A machine-learned model estimated all of the following values to approximate the stated functional; they are not calculations or measurements. Some random noise has been added.

Estimated r2SCAN+rVV10 relaxed work of separation (impurity left on the energetically preferred surface) for the CoAl(110)/Al-ended AlB2(0001) (aluminium diboride structure) stack with C at a dose of 5.9e14 cm^-2 between the layers (remark: this method has passed no lab check, and failed one on pairs that react): 3.1 J/m2.
With exchange and correlation described by estimated r2SCAN+rVV10, the relaxed film-substrate work of separation for Co(0001)/Y2O3(110) (bixbyite structure) with 1.1e15 S atoms per square centimetre between film and substrate (remark: this method failed a lab check: a work of adhesion's change between two substrates) is about 0.7 J/m².
The estimated r2SCAN+rVV10 data give the relaxed adhesion energy (work per area to split the interface, minimized over which surface keeps the impurity) for the TiN(001)/ThO2(110) (fluorite structure) boundary decorated with P impurities at 3.8e14 cm⁻² (remark: this method failed a lab check: a work of adhesion's change between two substrates) as about 0.9 J/m².
System: a film of AgMg(110) on CuAl2-type W2B(101) with F at an areal density of 5.8 nm^-2 at the interface (remark: not checked against measurements); functional: estimated r2SCAN; relaxed separation energy per unit area: about 1.14 J/m2.
The estimated r2SCAN+rVV10 functional places the relaxed film-substrate work of separation for the Rh(111)/calcite-type CaCO3(10-14) interface after the addition of H at a dose of 1.1e15 cm^-2 (remark: this method failed a lab check: a work of adhesion's change between two substrates) at 0.5 J/m².
